At the ML-r2SCAN+rVV10 with HSE06 band edges level, ML SnS supported on Fe(110) (remark: this method failed a lab check) shows an electron barrier of 0.95 eV.
At the ML-r2SCAN+rVV10 with HSE06 band edges level, ML GaS supported on Os(0001) (remark: this method failed a lab check) shows an electron barrier of 0.78 eV.
At the ML-r2SCAN+rVV10 with HSE06 band edges level, ML PdS2 supported on Au(100) (remark: this method failed a lab check) shows an electron barrier of 0.56 eV.
According to ML-r2SCAN+rVV10 with HSE06 band edges, monolayer Sb2Te3 on Cd(10-10) (remark: this method failed a lab check) has an electron barrier of -0.24 eV.
At the ML-r2SCAN+rVV10 with HSE06 band edges level, monolayer Sb2Te3 on Y(0001) (remark: this method failed a lab check) shows an electron barrier of -0.13 eV.
At the ML-r2SCAN+rVV10 with HSE06 band edges level, ML GaTe supported on Y(10-10) (remark: this method failed a lab check) shows an electron barrier of 1.23 eV.
At the ML-r2SCAN+rVV10 with HSE06 band edges level, ML SnSe supported on Pt3Sn(111) (remark: this method failed a lab check) shows an electron barrier of 0.91 eV.
At the ML-r2SCAN+rVV10 with HSE06 band edges level, ML SnS supported on Sb(01-12) (remark: this method failed a lab check) shows an electron barrier of 1.06 eV.
At the ML-r2SCAN+rVV10 with HSE06 band edges level, monolayer PdSe2 on Ru(11-20) (remark: this method failed a lab check) shows an electron barrier of 1.23 eV.
At the ML-r2SCAN+rVV10 with HSE06 band edges level, ML SnSe supported on PdBi2 (remark: this method failed a lab check) shows an electron barrier of 0.60 eV.
According to ML-r2SCAN+rVV10 with HSE06 band edges, monolayer GaTe on Ru(0001) (remark: this method failed a lab check) has an electron barrier of 0.75 eV.
According to ML-r2SCAN+rVV10 with HSE06 band edges, monolayer ZrS3 on graphite (remark: this method failed a lab check) has an electron barrier of 0.16 eV.
According to ML-r2SCAN+rVV10 with HSE06 band edges, ML ZrNCl supported on Pt3Sn(111) (remark: this method failed a lab check) has an electron barrier of 0.40 eV.
According to ML-r2SCAN+rVV10 with HSE06 band edges, ML MoS2 supported on NiTe2 (remark: this method failed a lab check) has an electron barrier of 0.54 eV.
According to ML-r2SCAN+rVV10 with HSE06 band edges, monolayer MoSSe (S side down) on CoSi2(111) (remark: this method failed a lab check) has an electron barrier of 0.77 eV.
According to ML-r2SCAN+rVV10 with HSE06 band edges, ML WSSe (S side down) supported on Nb2CS2 (remark: this method failed a lab check) has an electron barrier of 1.51 eV.
At the ML-r2SCAN+rVV10 with HSE06 band edges level, ML Bi2Te3 supported on Ni(100) (remark: this method failed a lab check) shows an electron barrier of -0.61 eV.
According to ML-r2SCAN+rVV10 with HSE06 band edges, ML WSi2N4 supported on Cu(111) (remark: this method failed a lab check) has an electron barrier of 1.23 eV.
At the ML-r2SCAN+rVV10 with HSE06 band edges level, ML PdSe2 supported on RhTe2 (remark: this method failed a lab check) shows an electron barrier of 1.22 eV.
According to ML-r2SCAN+rVV10 with HSE06 band edges, ML α-In2Se3 (tetrahedral In down) supported on IrTe2 (remark: this method failed a lab check) has an electron barrier of 0.96 eV.
At the ML-r2SCAN+rVV10 with HSE06 band edges level, monolayer α-In2Se3 (octahedral In down) on Ta2Se (remark: this method failed a lab check) shows an electron barrier of -0.44 eV.
At the ML-r2SCAN+rVV10 with HSE06 band edges level, ML MoSi2N4 supported on Tl(0001) (remark: this method failed a lab check) shows an electron barrier of 0.01 eV.
According to ML-r2SCAN+rVV10 with HSE06 band edges, ML HfS2 supported on IrTe2 (remark: this method failed a lab check) has an electron barrier of 0.31 eV.
According to ML-r2SCAN+rVV10 with HSE06 band edges, ML antimonene supported on Ir(110) (remark: this method failed a lab check) has an electron barrier of 0.96 eV.
According to ML-r2SCAN+rVV10 with HSE06 band edges, monolayer MoSe2 on AuAl2(111) (remark: this method failed a lab check) has an electron barrier of 0.64 eV.
At the ML-r2SCAN+rVV10 with HSE06 band edges level, ML GeSe supported on AuIn2(111) (remark: this method failed a lab check) shows an electron barrier of 0.81 eV.
According to ML-r2SCAN+rVV10 with HSE06 band edges, ML PtSe2 supported on Zr(10-10) (remark: this method failed a lab check) has an electron barrier of 1.66 eV.
According to ML-r2SCAN+rVV10 with HSE06 band edges, ML ZrS3 supported on Rh(100) (remark: this method failed a lab check) has an electron barrier of 0.31 eV.
At the ML-r2SCAN+rVV10 with HSE06 band edges level, ML ZrNCl supported on Ta2Se (remark: this method failed a lab check) shows an electron barrier of 0.16 eV.
At the ML-r2SCAN+rVV10 with HSE06 band edges level, monolayer GeS on NbS2 (remark: this method failed a lab check) shows an electron barrier of 2.21 eV.
At the ML-r2SCAN+rVV10 with HSE06 band edges level, monolayer PtSe2 on 1T-TaSe2 (remark: this method failed a lab check) shows an electron barrier of 0.86 eV.
According to ML-r2SCAN+rVV10 with HSE06 band edges, ML GaTe supported on IrTe2 (remark: this method failed a lab check) has an electron barrier of 1.06 eV.